{"formula": "MgIn2I8", "sg": "C2/m", "xc": "ML-r2SCAN+SOC", "valence spin splitting [meV]": 0.0}
{"formula": "In(ClO₄)₃", "sg": "P6₃/m", "xc": "ML-r2SCAN+SOC", "valence spin splitting [meV]": 0.0}
{"formula": "SiSn₂Ge₃C₆", "sg": "R3̄m", "xc": "ML-r2SCAN+SOC", "valence spin splitting [meV]": 0.0}
{"formula": "BaIn₂Se₄", "sg": "Cccm", "xc": "ML-r2SCAN+SOC", "valence spin splitting [meV]": 0.0}
{"formula": "Li₂Ga₂GeSe₆", "sg": "Fdd2", "xc": "ML-r2SCAN+SOC", "valence spin splitting [meV]": 0.8}
{"formula": "Mg₃InGaN₄", "sg": "C2/c", "xc": "ML-r2SCAN+SOC", "valence spin splitting [meV]": 0.0}
{"formula": "CuInHfS₃", "sg": "P2₁/m", "xc": "ML-r2SCAN+SOC", "valence spin splitting [meV]": 0.0}
{"formula": "BaSrPt2O6", "sg": "P21/m", "xc": "ML-r2SCAN+SOC", "valence spin splitting [meV]": 0.0}
{"formula": "CaSbF₅", "sg": "P2₁/c", "xc": "ML-r2SCAN+SOC", "valence spin splitting [meV]": 0.0}
{"formula": "BiCaVO₅", "sg": "P2₁/c", "xc": "ML-r2SCAN+SOC", "valence spin splitting [meV]": 0.0}
{"formula": "Rb3NaPt2O6", "sg": "C2/m", "xc": "ML-r2SCAN+SOC", "valence spin splitting [meV]": 0.0}
{"formula": "Sn₂As₂O₇", "sg": "P2₁/c", "xc": "ML-r2SCAN+SOC", "valence spin splitting [meV]": 0.0}